Estimates, from a fitted model

For each compound: ML-estimated band gap [electron-volts]; ML-estimated Debye temperature [kelvin]; ML-estimated atomic volume [Å³/atom]; ML-estimated formation enthalpy per atom [eV/at.]; ML-estimated incompressibility [GPa]
OsS1.3Se0.7 | 1.67 395 15.80 -0.47 196
Cs2HgS2(H2O)2 | 2.95 147 19.88 -0.94 15.6
Cs2CdPdCl6 | 2.15 183 29.0 -1.55 27.2
CeEr3S6 | 1.48 282 23.0 -2.35 80
Si2.5Ir0.5N4 (P6_3/m, no. 176) | 3.70 754 10.82 -0.98 232
Tm2HfO5 | 5.36 398 13.74 -3.91 151
Y2SrPdO5 | 2.47 429 13.29 -3.04 143
Sm2SiNiO6 | 3.77 504 11.12 -3.17 183
RbCuHfS3 | 1.62 235 22.2 -1.46 44.0
SrCd2N2 | 1.02 351 16.16 -0.28 98
Ga1.03Fe0.97O3 | 2.28 580 10.28 -1.96 210
LiH2Cl0.92Br0.08O | 7.06 377 11.63 -1.48 27.3
Ga0.7Sb1.3Se0.03 | 0.62 233 28.1 -0.17 46.8
SbOI0.94N0.06 | 2.18 152 26.0 -0.91 23.5
Al4Cs1.5Cu4Na0.5O11 | 2.42 373 14.05 -2.20 66
CsK6Te3I7Br12 | 1.74 125 37.5 -1.06 14.3
Li2SbSO4F3 | 4.95 283 12.96 -2.20 26.8
LaPrCr2Se6 | 0.59 263 22.4 -1.46 79
Rb2Zn2.7Cd0.3S4 | 3.54 241 24.3 -1.17 34.7
FeRu2CO5 | 1.60 396 10.81 -1.20 141
Cs2SI6 | 1.59 105 42.0 -0.74 12.3
Eu2ZnGe2Se6O | 1.98 209 25.3 -1.31 42.3
Se8Te | 1.62 158 27.4 0.00 16.6
Sn0.9Cd0.1Te | 0.25 192 31.5 -0.30 38.2